Machine-learning estimates, not calculations

At the ML-HSE06 level, the In-N pair (In_Si–N_O) in zircon-type O4SiZr shows a pairing energy (positive if bound) for neutral defects of 1.75 eV.
At the ML-HSE06 level, the Ca-Sr pair (Ca_Zr–Sr_Hf) in monoclinic ordered Hf0.5Zr0.5O2 (Pc, No. 7) (modeled as an ordered alloy) shows a pairing energy (positive if bound) for Fermi level at the host's own trapped hole's level of 0.61 eV.
At the ML-estimated HSE06 level, the Al-Cl pair (Al_Si–Cl_C) in 4H-CSi (remark: shallow levels aren't counted) shows an ε(0/1−) − Ev of 2.94 eV.
According to ML-estimated r2SCAN, Se diffusing interstitially in rhombohedral Al2O3 (R-3c, No. 167) (corundum, q = -2) has a migration barrier of 2.1 eV.
At the estimated HSE06 level, the Cd-Ge pair (Cd_Zr–Ge_Zr) in baddeleyite (O2Zr) shows a pairing energy (positive if bound) for Fermi level at the host's own trapped hole's level of 0.29 eV.
At the ML-estimated HSE06 level, the F-Ta pair (F_Se–Ta_W) in 2H-Se2W (remark: shallow levels aren't counted) shows an ε(0/1−) − Ev of 1.31 eV.
According to ML-predicted r2SCAN, diffusion of C-site Sr via C vacancies in cubic CTi (Fm-3m, No. 225) (rock-salt) has a migration barrier of 4.95 eV.
According to ML-estimated HSE06, the Se-vacancy pair (Se_N–v_N) in beta-N4Si3 (P6_3/m, No. 176) (remark: shallow levels aren't counted) has an ε(1+/0) − Ev of 2.11 eV.
At the estimated HSE06 level, the As-Mo pair (As_F–Mo_Ca) in cubic CaF2 shows a pairing energy (positive if bound) for As_F[3+] + Mo_Ca[2+] -> (As_F–Mo_Ca)[5+] of -0.97 eV.
According to surrogate HSE06, the Ba-Mg pair (Ba_Hf–Mg_Hf) in ferroelectric orthorhombic HfO2 has a pairing energy (positive if bound) for Ba_Hf[2−] + Mg_Hf[2−] -> (Ba_Hf–Mg_Hf)[4−] of -0.3 eV.
According to surrogate HSE06, the Al-Si pair (Al_Mo–Si_S) in molybdenite (MoS2) (P6_3/mmc, No. 194) has a pairing energy (positive if bound) for Al_Mo[2−] + Si_S[0] -> (Al_Mo–Si_S)[2−] of 0.52 eV.
According to surrogate r2SCAN, Fe diffusing interstitially in cubic SeZn (F-43m, No. 216) (zinc-blende, q = +1) has a migration barrier of 0.37 eV.